Output of a DFT surrogate for real and hypothetical materials.

| compound | space group | system | functional | remark | result |
|---|---|---|---|---|---|
| Zn9Te2WO15 | P-421m | - | ML-r²SCAN, quasi-harmonic to first order | - | direction-averaged linear expansion coefficient αL(300 K) computed with the r2SCAN functional 5.9 ppm/K |
| BaSrIrGa | R3m | (0001) surface | ML-r²SCAN | - | work function φ 2.51 eV |
| VPt₃/InAlAs₂(001) interface | - | - | ML-r²SCAN with HSE06 band edges | this method failed a lab check | barrier height ΦBn 0.65 eV |
| β-Al0.5Ga1.5O3/β-Al0.75In0.25GaO3 on β-Al0.5Ga1.5O3(001) | - | - | an ML model of a dielectric-dependent hybrid with spin–orbit coupling | this method failed a lab check | Ev(first layer) - Ev(second layer) 0.02 eV |
| In₆SnO₁₂ | R-3 | indium vacancy (V_In) diffusion, ion charge: 3, path: the easiest | ML-HSE06 on a learned potential's paths | - | migration barrier 1.78 eV |
| P4/nmm TaMoN(001) on Pnma MoGe2(001), fit 3 | - | - | ML-r²SCAN+rVV10 | this method failed a lab check | work of separation (WoS) 2.31 J/m^2 |
| Na2CdPtO4 | P2/m | Tm on Na's site | ML-HSE06 | further charges may be stable; 4f levels left out | trap level Et − Ev (0/1-) 2.24 eV |
| Cs₇KTi₂P₆O₂₃ | P-1 | - | ML-r²SCAN+U, with HSE06's ε∞ | - | εs 8.2 |
| ScGa₃O₆(0001) surface | R-3 | from the bulk band edges | ML-r²SCAN | - | VBM depth below vacuum 6.79 eV |
| Mo₃Ge/InGaP₂(001) interface | - | - | ML-r²SCAN | - | areal energy density of the interface 0.85 J/m^2 |
| ScPd/Ga₂AsSb(001) interface | - | - | ML-r²SCAN with HSE06 band edges | this method failed a lab check | barrier height ΦBn -0.10 eV |
| Mg₂SbPO₇ | P6₃/mcm | - | ML-r²SCAN+U | - | effective mass of electrons 0.47 mₑ |
| Ba₂SnOCl₆ | P1 | - | ML-HSE06 | - | optical permittivity ε_opt 3.09 |
| In₀.₆₈₇₅Ga₀.₃₁₂₅As₀.₆₂₅P₀.₃₇₅/GaAs₀.₅Sb₀.₅, coherently strained to (001)-oriented InP | - | - | ML-HSE06 with spin–orbit coupling | this method failed a lab check | Ev(first layer) - Ev(second layer) -0.50 eV |
| K3AlV2O8 | C2 | - | ML-r²SCAN | - | effective mass of electrons 8.3 mₑ |
| La₃LuMgS₇ | P6₃ | - | ML-HSE06 | - | estimated band-gap energy 3.14 eV |
| single-layer tin monosulfide/thallium(10-10) interface | - | - | ML-r²SCAN+rVV10 | - | unrelaxed work of adhesion 0.45 J/m^2 |
| Y₄Cd₃Ge | R-3m | - | ML-r²SCAN | - | Drude plasma energy ħΩ_p 2.97 eV |
| Pt₃Sn(111) on a lithium chloride (001) substrate | - | - | ML-r²SCAN+rVV10 with HSE06 band edges | - | barrier height ΦBn 4.60 eV |
| Ta3Co3B4CN | P1 | - | ML-r²SCAN | - | bulk elastic modulus 313 GPa |
| cubic TiW(100) [bcc (100)] on a tetragonal potassium tetrafluoroaluminate (001) substrate | - | - | ML-r²SCAN+rVV10 | this method failed a lab check | work of separation (WoS) 0.18 J/m^2 |
| HfV3O8 | Pca21 | - | ML-HSE06 | - | estimated band-gap energy 2.17 eV |
| ytterbium/6H-SiC(000-1) interface | - | - | ML-r²SCAN | - | areal energy density of the interface 1.13 J/m^2 |
| SrHgSn(110) surface | F-43m | - | ML-r²SCAN+rVV10 | - | γ_surf 0.72 J/m^2 |
| Ti₂Cr(01-12) surface | P-3m1 | - | ML-r²SCAN | - | work function φ 3.76 eV |
| Lu₂Bi₂Hf₃O₁₂ | P-1 | - | ML-HSE06 | - | estimated band-gap energy 4.26 eV |
| aluminium niobate | C2/m | nitrogen atom occupying an oxygen lattice site, in the growth limit that most favours this defect | ML-r²SCAN with HSE06 band edges | further charges may be stable | formation energy for EF in the middle of the band gap 2.43 eV |
| P63/mmc Ti3Al(10-10) on P4mm BaTiO3(100) | - | - | ML-r²SCAN+rVV10 with HSE06 band edges | this method failed a lab check | barrier height ΦBn 0.17 eV |
| zirconium(0001) on a Ti-terminated lead titanate (100) substrate | - | - | ML-r²SCAN+rVV10 with HSE06 band edges | - | barrier height ΦBn 0.26 eV |
| HfSn/3C-SiC(100) interface | - | - | ML-r²SCAN with HSE06 band edges | this method failed a lab check | barrier height ΦBn 0.28 eV |
| Ba₂Li₈MgTiP₆ | P2₁ | - | ML-r²SCAN | - | optical permittivity ε_opt 7.59 |
| Ni₂C(101) surface | Pnnm | - | ML-r²SCAN | - | r2SCAN-calculated sulfur adsorption energy ΔE_S -1.46 eV |